Neural-network predictions for possibly hypothetical materials

compound & functional & remark & work of separation [J/m²] \\
\hline
P6322 Ni3N(11-21) on Cmc21 Ca3Ti2O7(100) & ML-r2SCAN+rVV10 & this method failed a lab check & 1.43 \\